Surrogate-model predictions

{"compound": "bixbyite Sc2O3", "system": "extra Be atom between lattice sites next to one Si atom in place of a host O atom", "method": "estimated HSE06", "remark": "shallow levels aren't counted", "location of ε(+4/+2) above the valence band edge [eV]": 2.33}
{"compound": "wurtzite GaN", "space_group": "P63mc", "system": "one Fe atom in place of a host Ga atom next to Lu on the Ga sublattice", "method": "ML-estimated HSE06", "remark": "shallow levels aren't counted", "transition level above valence band (+1/0) [eV]": 0.04}
{"compound": "orthorhombic Si2N2O", "system": "O on N's site next to Sn on Si's site", "method": "ML-HSE06", "remark": "shallow levels aren't counted", "+1/-1 ionization level above the VBM [eV]": 3.2}
{"compound": "wurtzite AlN", "system": "vacancy on the aluminum site beside iron on the aluminum site", "method": "surrogate HSE06", "remark": "shallow levels aren't counted", "-1/-2 charge-state transition energy above the VBM [eV]": 2.38}
{"compound": "hexagonal La2O3", "system": "Be_i defect adjacent to the O_i defect", "method": "surrogate HSE06", "remark": "shallow levels aren't counted", "E(+3/+2) − E_VBM [eV]": 0.27}
{"compound": "zinc-blende GaAs", "system": "Ba on Ga's site next to interstitial Ni", "method": "surrogate HSE06", "remark": "shallow levels aren't counted", "ε(0/-1) referenced to the valence band edge [eV]": 0.58}
{"compound": "anatase TiO2", "system": "interstitial Fe next to interstitial Na", "method": "ML-estimated HSE06", "remark": "shallow levels aren't counted", "E(+4/+3) − E_VBM [eV]": 1.5}
{"compound": "rock-salt MgO", "system": "complex of Br on the O site and Li at a Mg site", "method": "ML-estimated HSE06", "remark": "shallow levels aren't counted", "transition level above valence band (+2/+1) [eV]": 0.29}
{"compound": "α-Al2O3", "system": "substitutional Fe on the Al sublattice paired with substitutional La on the Al sublattice", "method": "surrogate HSE06", "remark": "shallow levels aren't counted", "E(+2/+1) − E_VBM [eV]": 0.59}
{"compound": "HfO2", "space_group": "Pca21", "system": "complex of substitutional Ta on the Hf site and Li substituting for Hf at nearest-neighbour separation", "method": "ML-HSE06", "remark": "shallow levels aren't counted", "thermodynamic +2/+1 level above the valence band [eV]": 0.54}
{"compound": "fluorite CaF2", "system": "Hf on the Ca site beside substitutional Hf on the Ca sublattice", "method": "ML-HSE06", "remark": "shallow levels aren't counted", "position of the +2/+1 level above the VBM [eV]": 7.64}
{"compound": "InGaZnO4", "space_group": "P2/m", "system": "vacant O site paired with the Ga interstitial at nearest-neighbour distance, an ordered alloy", "method": "estimated HSE06", "remark": "shallow levels aren't counted", "ε(+3/+2) above the valence band maximum [eV]": 2.43}